At the ML model of a learned potential level, non-crystalline Si-Sc-O (cation ratio Si:Sc = 77:23) shows a mass density (ρ) of 2.4 g/cm³.
At the ML model of a learned potential level, amorphous S91Sr9 oxynitride with 13% N shows a mass density (ρ) of 3.1 g/cm³.
According to an ML model of a learned potential, non-crystalline silicon yttrium tantalum oxide (Si0.66Y0.17Ta0.17O2) has a mass density (ρ) of 3.6 g/cm³.
At the ML model of a learned potential level, non-crystalline Ge-S-Ga-Sb (21 at.% S, 18 at.% Ga and 2 at.% Sb, balance Ge) shows a mass density (ρ) of 4.5 g/cm³.
According to an ML model of a learned potential, non-crystalline Te-Se (41 at.% Se, balance Te) has a mass density (ρ) of 5.3 g/cm³.
According to an ML model of a learned potential, non-crystalline Se-Te-Si (29 at.% Te and 10 at.% Si, balance Se) has a mass density (ρ) of 4.4 g/cm³.
At the ML model of a learned potential level, non-crystalline boron scandium strontium aluminum oxide (B0.46Sc0.34Sr0.15Al0.05O1.425) shows a mass density (ρ) of 3.3 g/cm³.
At the ML model of a learned potential level, amorphous As60Al40 oxynitride with 36% N shows a mass density (ρ) of 3.8 g/cm³.
According to an ML model of a learned potential, non-crystalline S-Ge-Sb-Sn (32 at.% Ge, 15 at.% Sb and 9 at.% Sn, balance S) has a mass density (ρ) of 4.2 g/cm³.
According to an ML model of a learned potential, non-crystalline Si24.1La11.9O60.2N3.8 has a mass density (ρ) of 3.8 g/cm³.
According to an ML model of a learned potential, non-crystalline titanium silicon aluminum oxide (Ti0.5Si0.3Al0.2O1.9) has a mass density (ρ) of 3.2 g/cm³.
At the ML model of a learned potential level, non-crystalline aluminum silicon lanthanum oxide (Al0.57Si0.38La0.05O1.69) shows a mass density (ρ) of 2.8 g/cm³.
According to an ML model of a learned potential, amorphous Si63Sc37 oxide has a mass density (ρ) of 2.7 g/cm³.
According to an ML model of a learned potential, non-crystalline S-Se-Ge (29 at.% Se and 15 at.% Ge, balance S) has a mass density (ρ) of 2.8 g/cm³.
According to an ML model of a learned potential, amorphous Ta48Al35La17 oxide has a mass density (ρ) of 6.1 g/cm³.
According to an ML model of a learned potential, non-crystalline S-Se-Ga (9 at.% Se and 7 at.% Ga, balance S) has a mass density (ρ) of 2.3 g/cm³.
According to an ML model of a learned potential, amorphous Ga11Si7S82 has a mass density (ρ) of 2.1 g/cm³.
According to an ML model of a learned potential, amorphous Al73Si27 oxynitride with 24% N has a mass density (ρ) of 2.9 g/cm³.
According to an ML model of a learned potential, amorphous Si35Mg32Y33 oxide has a mass density (ρ) of 3.7 g/cm³.
At the ML model of a learned potential level, non-crystalline S-As-Ga-Te (18 at.% As, 15 at.% Ga and 4 at.% Te, balance S) shows a mass density (ρ) of 3.1 g/cm³.
At the ML model of a learned potential level, non-crystalline silicon aluminum magnesium tantalum oxide (Si0.43Al0.29Mg0.17Ta0.11O1.74) shows a mass density (ρ) of 3.2 g/cm³.
According to an ML model of a learned potential, non-crystalline Se-Sb-Si-Ge (26 at.% Sb, 11 at.% Si and 9 at.% Ge, balance Se) has a mass density (ρ) of 4.5 g/cm³.
According to an ML model of a learned potential, non-crystalline Ge-Se-As (31 at.% Se and 23 at.% As, balance Ge) has a mass density (ρ) of 4.7 g/cm³.
According to an ML model of a learned potential, non-crystalline tantalum silicon magnesium oxide (Ta0.44Si0.38Mg0.18O2.04) has a mass density (ρ) of 4.8 g/cm³.
At the ML model of a learned potential level, non-crystalline Si25Al14.1O40.9N20.1 shows a mass density (ρ) of 2.7 g/cm³.
At the ML model of a learned potential level, non-crystalline silicon yttrium aluminum oxide (Si0.47Y0.37Al0.16O1.735) shows a mass density (ρ) of 3.5 g/cm³.
According to an ML model of a learned potential, non-crystalline As-S-Ga (41 at.% S and 16 at.% Ga, balance As) has a mass density (ρ) of 3.7 g/cm³.
According to an ML model of a learned potential, non-crystalline Te-As-S (22 at.% As and 11 at.% S, balance Te) has a mass density (ρ) of 5.3 g/cm³.
At the ML model of a learned potential level, non-crystalline As-Se-Sb (41 at.% Se and 16 at.% Sb, balance As) shows a mass density (ρ) of 4.7 g/cm³.
According to an ML model of a learned potential, amorphous Si75Y25 oxide has a mass density (ρ) of 2.9 g/cm³.
According to an ML model of a learned potential, amorphous As95Sr5 oxynitride with 29% N has a mass density (ρ) of 4.0 g/cm³.
According to an ML model of a learned potential, non-crystalline Te-Se-Si-As (33 at.% Se, 7 at.% Si and 4 at.% As, balance Te) has a mass density (ρ) of 4.9 g/cm³.